Machine-learning estimates, not calculations

ML-r2SCAN+rVV10 gives P21/m MoTe2(001) on Pmn21 AgCd2GaS4(110) (remark: this method failed a lab check: work of separation) a work of separation of 0.27 J/m². ML-r2SCAN+rVV10 gives body-centered tetragonal In (110) with a cubic Cu3Au (100) overlayer a work of separation of 2.25 J/m². ML-r2SCAN+rVV10 predicts that orthorhombic CsO (010) with a monoclinic Pt3Si (10-1) overlayer (remark: this method failed a lab check: work of separation) has a work of separation of 1.23 J/m². ML-r2SCAN+rVV10 gives cubic PmPo (100) with a tetragonal Ta3B2 (100) overlayer a work of separation of 2.36 J/m². ML-r2SCAN+rVV10 gives orthorhombic Ca2Si (100) with a tetragonal TaMoN (001) overlayer (remark: this method failed a lab check: work of separation) a work of separation of 0.91 J/m². ML-r2SCAN+rVV10 predicts that cubic ThN (100) with an orthorhombic NiGe (011) overlayer has a work of separation of 2.08 J/m². ML-r2SCAN+rVV10 gives orthorhombic PdSi (011) with a hexagonal La (0001) overlayer a work of separation of 2.91 J/m². ML-r2SCAN+rVV10 gives trigonal La2O2S (01-11) with a perovskite NdRhO3 (001) overlayer a work of separation of 1.32 J/m².